Task: estimate the ML-r2SCAN result for C6H8O2N3Cl (space group #15).
Answer: mean electron effective mass 6 m_e

Q: What does ML-r2SCAN give for La3Y8MgIn4Ru2 (space group F-43m)?
A: The plasma frequency is 1.5 eV.

Q: What does ML-r2SCAN give for Rh3Pt6Ni3InCa2 (space group #143)?
A: The bulk modulus is 170 GPa.

Q: What does ML-r2SCAN give for the interchange of one Zn atom and one In atom in InZn16Zr2 (space group #160) (charge: 0)?
A: The energy to exchange two nearby atoms is 0.1 eV.

Task: estimate the ML-r2SCAN result for Re3Zr on amorphous ZrO2 with 7 O/nm² between them (remark: a learned potential made the glass).
Answer: unrelaxed work of separation 3.5 J/m²

Task: estimate the ML-r2SCAN+rVV10 result for Ho2MgSe4 (space group Fd-3m) (remark: 4f levels left out).
Answer: predicted band gap 1.7 eV

Q: What does ML-r2SCAN+rVV10 with HSE06 band edges give for NiAl(110) on ZnO(10−10) (wurtzite structure)?
A: The electron barrier is -0.1 eV.

Task: estimate the ML-r2SCAN+rVV10 result for melt-quenched amorphous LaSe4 (remark: a learned potential made the glass).
Answer: Young's modulus 25 GPa